Machine-learning estimates, not calculations

2H-WSe<sub>2</sub>, chlorine-gallium pair (Cl<sub>Se</sub>–Ga<sub>W</sub>)
functional: ML-estimated HSE06
binding energy (positive if they attract) (Cl_Se(+1) + Ga_W(-3) → Cl_Se–Ga_W(-2)): 1.83 eV

ZB GaAs, yttrium-sodium pair (Y<sub>Ga</sub>–Na<sub>i</sub>)
functional: estimated HSE06
binding energy (positive if they attract) (between neutral defects): 0.11 eV

monoclinic ZrO<sub>2</sub>, gallium-indium pair (Ga<sub>Zr</sub>–In<sub>Zr</sub>)
functional: ML-estimated HSE06
binding energy (positive if they attract) (Fermi level at mid-gap): -0.02 eV

monoclinic HfO<sub>2</sub>, indium-chromium pair (In<sub>Hf</sub>–Cr<sub>i</sub>)
functional: ML-estimated HSE06
binding energy (positive if they attract) (between neutral defects): 3.74 eV